Surrogate-model predictions

compound & symmetry & system & theory & remark & result \\
\hline
zinc-blende indium(III) phosphide & F-43m, cubic & Ni–Cl complex (Ni$_{i}$–Cl$_{i}$) & ML-HSE06 & shallow levels aren't counted & charge-state transition level (0/-1) referenced to the VBM 0.88 eV \\
o-hafnia & Pca2$_{1}$, orthorhombic & Ti–Sn complex (Ti$_{Hf}$–Sn$_{Hf}$) & ML-estimated HSE06 & shallow levels aren't counted & charge-state transition level (-3/-4) referenced to the VBM 5.49 eV \\
4H-silicon carbide & - & Ti–K complex (Ti$_{Si}$–K$_{C}$) & ML-predicted HSE06 & shallow levels aren't counted & charge-state transition level (0/-1) referenced to the VBM 1.46 eV \\
zinc-blende ZnS & F-43m, cubic & vacancy–W complex (v$_{S}$–W$_{Zn}$) & estimated HSE06 & shallow levels aren't counted & charge-state transition level (+4/+2) referenced to the VBM 0.43 eV \\